Estimates, from a fitted model

# ML-estimated band gap [electron volts]; ML-estimated Young's modulus E [gigapascals]
PrFe0.15Cr0.85O3 2.41 233
CsSn0.1Ge0.9Br3 2.36 19.9
SnNa2CaSe4 2.36 33.3
ordered Cs0.5Rb0.5Cl 8.11 21.6
MnTl2Te2O7 2.45 78
RbGe0.9Cd0.1Br3 2.65 17.9
CsCa0.99Tm0.01Cl0.75Br2.25 6.84 25.4
MnS1.2Se0.8 1.70 86
TbPSe 1.09 118
Rb0.94K0.06LaZnTe3 1.98 28.5
KMgCl3 7.95 38.2
CoAsO 0.94 248
Ba0.85Ni0.15O 2.56 92
CuBaSi3O8 3.39 88
Bi3MnTeO9 1.87 127
Cd7Zn3ErCsS12 2.60 54